Estimates for ideal, clean interfaces

W2B(001) [I4/mcm] on top of PrOBr(001) [P4/nmm]
functional: estimated r2SCAN+rVV10
remark: this method failed a lab check: work of separation
work of separation (WoS): 0.76 J/m2

Ti6O(0001) [P-31c] on top of SiO2(101) [P4_12_12]
functional: estimated r2SCAN+rVV10
remark: this method failed a lab check: work of separation
work of separation (WoS): 3.35 J/m2

Ru4Si3(010) [Pnma] on top of FeNi3(111) [Pm-3m]
functional: estimated r2SCAN+rVV10
work of separation (WoS): 4.29 J/m2

P-31m SrSb2O6(11-20) on P-3m1 Ge2As2Te5(0001)
functional: estimated r2SCAN+rVV10
work of separation (WoS): 0.38 J/m2

KYS2(0001) [R-3m] on top of InSe(0001) [P6_3/mmc]
functional: estimated r2SCAN+rVV10
work of separation (WoS): 0.22 J/m2

Er2O2Se(0001) [P-3m1] on top of BaMg2As2(0001) [P-3m1]
functional: estimated r2SCAN+rVV10
work of separation (WoS): 1.01 J/m2

P21/m Pt6Si5(001) on I-42d AgAlTe2(101)
functional: estimated r2SCAN+rVV10
remark: this method failed a lab check: work of separation
work of separation (WoS): 1.32 J/m2

Al(100) [Fm-3m] on top of ScF3(110) [Pm-3m]
functional: estimated r2SCAN+rVV10
remark: this method failed a lab check: work of separation
work of separation (WoS): 0.43 J/m2

PrOCl(001) [P4/nmm] on top of MgO(100) [Fm-3m]
functional: estimated r2SCAN+rVV10
work of separation (WoS): 0.33 J/m2

Ni3Si(111) [Pm-3m] on top of Ni3Ge(100) [Pm-3m]
functional: estimated r2SCAN+rVV10
work of separation (WoS): 4.79 J/m2

Ta5N6(0001) [P6_3/mcm] on top of Ta2Si(112) [I4/mcm]
functional: estimated r2SCAN+rVV10
work of separation (WoS): 4.1 J/m2

Ti6Ge5(110) [Ibam] on top of Hf(10-10) [P6_3/mmc]
functional: estimated r2SCAN+rVV10
work of separation (WoS): 3.98 J/m2